ML estimates for possibly hypothetical materials

According to ML-r²SCAN, the (210) face of CsIr4Ge3 in No. 123 has a workfunction of 3.61 eV.
According to ML-r2SCAN+rVV10, I4/mcm W2B(001) on I41/amd HfSiO4(100) (remark: this method failed a lab check) has an interface separation energy of 1.83 J/m2.
At the ML-DD-RSH-CAM level, a hydrogen interstitial defect (H_i) in PbTcO3 in No. 74 (remark: further charges may be stable) shows an E(+1/0) - E_VBM of 2.03 eV.
At the ML-r²SCAN level, the a-HfO2/crystalline Os3Ru interface, with 4.5 interfacial O atoms per nm² (remark: a learned potential made the glass) shows an unrelaxed W_sep of 1.81 J/m2.
At the ML-HSE level, RbLiSe in P63/mmc shows a formation energy of -1.29 eV per atom.
According to ML-r2SCAN+rVV10, glassy S-Si-Ge (39 at.% Si and 12 at.% Ge, balance S) (remark: a learned potential made the glass) has a formation energy per atom of -0.34 eV per atom.
According to ML-r²SCAN, melt-quenched amorphous Mo-B-Al-W (16 at.% B, 8 at.% Al and 5 at.% W, balance Mo) (remark: a learned potential made the glass) has a ρ of 9.38 g/cm^3.
At the ML-r2SCAN+rVV10 level, Fe2Ti2TeSe in Pn-3m (at 300 K) shows a lattice thermal conductivity without isotope scattering of 18.4 W/m-K.
At the ML-r²SCAN level, Cu4SiSnO8 in No. 2 (at 300 K) shows a lattice thermal conductivity without isotope scattering of 5.9 W/m-K.
According to ML-r²SCAN, a neutral Fe vacancy in VCrFeSi in F-43m (Fe-rich) has a formation energy of 1.31 eV.
At the ML-r2SCAN+rVV10 level, Cd(0001)/Si-terminated CoSi(111) (remark: this method failed a lab check) shows a work of interfacial separation per unit area of 1.79 J/m2.
At the ML-r2SCAN+rVV10 level, bilayer GeAsS (remark: this method failed a lab check) shows a separation work of 0.263 J/m2.
At the ML-r2SCAN+rVV10 level, hexagonal LaSeF(0001) on a cubic AlAs(111)A substrate, fit 3 (remark: this method failed a lab check) shows an interface separation energy of 1.33 J/m2.
According to ML-r²SCAN, a neutral phosphorus vacancy (V_P) in Y4AlGaP6 in No. 2 (P-rich) has a formation energy of 2.40 eV.
At the ML-r2SCAN+rVV10 level, glassy CaLaZrGeON (14.8 at.% Ca, 11.5 at.% La, 9 at.% Zr, 5.7 at.% Ge, 53.6 at.% O and 5.3 at.% N) (remark: a learned potential made the glass) shows a ρ of 4.82 g/cm^3.
According to ML-r2SCAN+rVV10, Ir(111)/Ta3N5(110) (remark: this method failed a lab check) has a work of interfacial separation per unit area of 2.05 J/m2.
According to ML-r2SCAN+rVV10, In4Sn2Se5S in No. 8 has an estimated band-gap energy of 0.46 eV.
At the ML-r2SCAN+rVV10 level, monolayer BiOI on Ti(0001) shows an unrelaxed work of adhesion of 1.22 J/m2.
According to ML-r2SCAN with HSE06 band edges, TiNi3 on Si(110) (remark: this method failed a lab check) has a Schottky barrier to the conduction band of 0.50 eV.
According to ML-HSE06, on the structure from r2SCAN, K3TaNb2(AsO3)6 in No. 2 has an optical dielectric constant ε_∞ calculated with HSE06 of 3.48.
At the ML-HSE level, the (01-13) face of Li3GeS2 in No. 164 (from the bulk band edges) shows a valence band maximum below the vacuum level of 4.22 eV.
At the ML-r2SCAN+U level, V and Co on each other's sites in Co2V2O7 in Fdd2 (charge: 0) shows an energy cost of swapping two nearby atoms of 2.24 eV.
At the ML-HSE level, a magnesium-on-gallium substitution (Mg_Ga) in CrGaFe14O24 in No. 1 (remark: further charges may be stable) shows an E(0/−1) - E_VBM of 0.35 eV.
According to ML-r²SCAN, Cu2Fe2Sn in No. 127 has a shear modulus of elasticity of 49.1 GPa.
At the ML-r²SCAN level, an amorphous SiO2–HfO2 dielectric stack incorporating a layer of Li–Ga–O with cation fractions of 50% Li and 50% Ga (remark: a learned potential made the glass; this method failed a lab check; the HfO2 is largely crystalline) shows a Vth change of -0.520 V.
According to ML-HSE, Pd2AuTe3 in No. 164 has an estimated band-gap energy of 0.00 eV.
According to ML-r2SCAN+rVV10, the Ir(100)/monolayer ZrSe2 junction has an unrelaxed work of adhesion of 1.80 J/m2.
At the ML-r²SCAN level, the (Fe_Mn + Mn_Fe) defect complex in MnFe5 in No. 65 (charge: 0) shows an energy cost of swapping two nearby atoms of -0.11 eV.
According to ML-r²SCAN, the (001) face of Sr3Cu4Si2 in No. 12 has a surface energy per unit area of 0.75 J/m2.
At the ML-r²SCAN level, the (310) face of Sr2ZnSeO6 in No. 87 (from the bulk band edges) shows a valence band maximum below the vacuum level of 6.43 eV.
According to ML-r2SCAN+rVV10, glassy (Sn0.73Hf0.27)O2 (remark: a learned potential made the glass) has a Young's modulus E of 133 GPa.
According to ML-HSE, N on Si's site in Li7HfSi4N9 in I-42d (remark: further charges may be stable) has an E(+1/0) - E_VBM of 1.85 eV.